ML estimates (not calculations)

We ran ML-r2SCAN+rVV10 on TaVSe5 (Cmcm) and found that its atomic volume is 22.2 Å³ per atom.